formula & functional & remark & work of separation per unit area [J m⁻²] \\
\hline
Mo$_2$GaC(0001)/Si(100) interface, lattice match 2 & ML-r²SCAN+rVV10 & this method failed a lab check & 4.09 \\